Estimates for ideal, clean interfaces

ML-predicted r2SCAN+rVV10 gives the Pt(111)/cubic perovskite-type KMgF3(110) interface (remark: this method failed a lab check: a work of adhesion's change between two substrates) a work of separation (WoS) of 0.52 J/m^2. ML-predicted r2SCAN+rVV10 predicts that the Tl(0001)/rutile-type SnO2(110) interface (remark: this method failed a lab check: a work of adhesion's change between two substrates) has a work of separation (WoS) of 1.07 J/m^2. ML-predicted r2SCAN+rVV10 gives the W(100) [Pm-3n]/LaCd(100) [Pm-3m] interface a work of interfacial separation of 3.17 J/m^2. ML-predicted r2SCAN+rVV10 predicts that the WSe2(0001) [P6_3/mmc]/Sr4As2O(001) [I4/mmm] interface has a work of interfacial separation of 0.47 J/m^2. ML-predicted r2SCAN+rVV10 gives the LaNi2(100) [Fd-3m]/Al(100) [Fm-3m] interface a work of interfacial separation of 3.12 J/m^2. ML-predicted r2SCAN+rVV10 predicts that the SrTa2O6(001) [Pnma]/SnO(001) [P4/nmm] interface has a work of interfacial separation of 0.4 J/m^2. ML-predicted r2SCAN+rVV10 gives the Nb(110) [Im-3m]/Ca2Ge(001) [Pnma] interface (remark: this method failed a lab check: work of separation) a work of interfacial separation of 1.84 J/m^2. ML-predicted r2SCAN+rVV10 predicts that the TaRu(111) [P4/mmm]/HfW2(100) [Fd-3m] interface has a work of interfacial separation of 5.55 J/m^2. ML-predicted r2SCAN+rVV10 predicts that the AlAs(110) [F-43m]/Cu3NbSe4(110) [P-43m] interface has a work of interfacial separation of 0.84 J/m^2. ML-predicted r2SCAN+rVV10 gives the RhSi(100) [P2_13]/Mg2NF(001) [I4_1/amd] interface (remark: this method failed a lab check: work of separation) a work of interfacial separation of 1.23 J/m^2. ML-predicted r2SCAN+rVV10 gives the MoSi2(110) [I4/mmm]/La(100) [Fm-3m] interface a work of interfacial separation of 2.86 J/m^2. ML-predicted r2SCAN+rVV10 predicts that the Zr(0001) [P6_3/mmc]/Sr(0001) [P6_3/mmc] interface has a work of interfacial separation of 1.84 J/m^2.